Estimates, from a fitted model

Columns: ML-estimated lattice constant c [ångströms]; ML-estimated Debye temperature θ_D [K]; ML-estimated bulk modulus [GPa]
trigonal Na₃DyP₂S₈ [P3̄m1], 9.73 248 26.6
Ca5FeSn3 [P63/mcm], 8.85 257 45.3
trigonal Ba₂O₂SeTeZn₂ [P3m1], 10.51 226 54
tetragonal ZrP₁.₄S₀.₆ [P4/nmm], 8.19 460 129
tetragonal LaFeMoCl [P4/nmm], 11.33 239 68
tetragonal K₂PdBr₁.₁Cl₂.₉ [P4/mmm], 4.135 175 14.2
trigonal K₂SnF₆ [P3̄m1], 4.411 255 26.3
hexagonal K₄Cu₆Se₅ [P6̄2c], 8.59 204 32.5
EuCa2(FeAs)6 [I4/mmm], 13.37 253 59
Nd2Mn3Pd9P7 [P-6], 3.872 273 134
hexagonal NaCaCO₃F [P6̄m2], 4.459 442 59
tetragonal LaBaTeO [P4/nmm], 13.31 180 51
Zn7Fe3 [P63/mmc], 6.32 340 110
hexagonal Gd₀.₅₅Y₀.₄₅PtMg [P6̄2m], 4.742 215 85
rhombohedral Dy₂Be₆Si₄Pt [R3̄m], 13.85 525 125
tetragonal Ti₂Ni₂AlSb [I4̄2d], 9.92 445 132